Surrogate-model predictions

Pm-3m HoTl(111) on Pm-3m Ca3PN(110); estimated r2SCAN+rVV10 (remark: this method failed a lab check: work of separation); separation work 1.44 J/m²
Fm-3m TiN(100) on P63/mmc WB2(0001); estimated r2SCAN+rVV10; separation work 3.03 J/m²
TaNi₃(010) [Pmmn]/BaPd(010) [Cmcm]; estimated r2SCAN+rVV10; separation work 2.5 J/m²
Pd₇Se₄(010) [P2₁2₁2]/NiGe(011) [Pnma]; estimated r2SCAN+rVV10; separation work 2.39 J/m²
Cu₂CdSnTe₄(103) [I4̄2m]/RbN₃(100) [I4/mcm]; estimated r2SCAN+rVV10; separation work 0.25 J/m²
KErS₂(101̄4) [R3̄m]/CdSnP₂(110) [I4̄2d]; estimated r2SCAN+rVV10; separation work 0.55 J/m²
P42/nmc Nb4O5(100) on Fm-3m Cu(110); estimated r2SCAN+rVV10; separation work 2.71 J/m²
Ba₂Nb₅O₉(001) [P4/mmm]/OsP₂(101) [Pnnm]; estimated r2SCAN+rVV10 (remark: this method failed a lab check: work of separation); separation work 1.67 J/m²
InGaSb₂(100) [P4̄m2] [zincblende (110)]/Cu₂HgSiTe₄(001) [I4̄2m]; estimated r2SCAN+rVV10; separation work 0.46 J/m²
CoGa(110) [Pm3̄m]/GeS(100) [Pnma]; estimated r2SCAN+rVV10 (remark: this method failed a lab check: work of separation); separation work 1.03 J/m²
Nb(110) [Im3̄m]/LaTaO₄(100) [P2₁/c]; estimated r2SCAN+rVV10 (remark: this method failed a lab check: work of separation); separation work 1.54 J/m²
TiRu(100) [Pm3̄m]/IrGe(001) [Pnma]; estimated r2SCAN+rVV10; separation work 4.45 J/m²
Im-3m Mo(110) on I4/mmm NbGa3(001); estimated r2SCAN+rVV10; separation work 4.75 J/m²
Pt₂Si(101) [I4/mmm]/TiO₂(101) [P4₂/mnm]; estimated r2SCAN+rVV10 (remark: this method failed a lab check: work of separation); separation work 0.85 J/m²
NiGe(101) [Pnma]/SnSe₂(0001) [P3̄m1]; estimated r2SCAN+rVV10 (remark: this method failed a lab check: work of separation); separation work 1.18 J/m²
NbGa₃(112) [I4/mmm]/YRh₂(110) [Fd3̄m]; estimated r2SCAN+rVV10; separation work 3.28 J/m²
LiTa₃O₈(110) [C2/c]/Rb₂SnCl₆(110) [Fm3̄m]; estimated r2SCAN+rVV10; separation work 0.31 J/m²
Zr(0001) [P6₃/mmc]/CoAl₂O₄(111) [Fd3̄m]; estimated r2SCAN+rVV10 (remark: this method failed a lab check: work of separation); separation work 2.58 J/m²
Sn(101) [I4₁/amd]/ZrTe(112̄0) [P6̄m2]; estimated r2SCAN+rVV10; separation work 1.39 J/m²
NbP(001) [I4₁md]/MnF₂(100) [P4₂/mnm]; estimated r2SCAN+rVV10 (remark: this method failed a lab check: work of separation); separation work 2.07 J/m²
I4/mcm Zr2Si(101) on Pm-3m HfRu(100); estimated r2SCAN+rVV10; separation work 4.91 J/m²
TaN(101̄1) [P6̄2m]/PtGe(011) [Pnma]; estimated r2SCAN+rVV10; separation work 2.24 J/m²
PaN(111) [Fm3̄m]/LaZn(111) [Pm3̄m]; estimated r2SCAN+rVV10; separation work 2.2 J/m²
Mo₅Ge₃(101) [I4/mcm]/VRh₃(110) [Pm3̄m]; estimated r2SCAN+rVV10; separation work 4.24 J/m²